Machine-learning estimates, not calculations

Calculations on a defect pair of a zirconium atom occupying a hafnium lattice site and the hydrogen interstitial in ferroelectric orthorhombic HfO₂ with ML-HSE06 (remark: shallow levels aren't counted) yield a charge-state transition level (+/−) referenced to the VBM of 3.99 eV.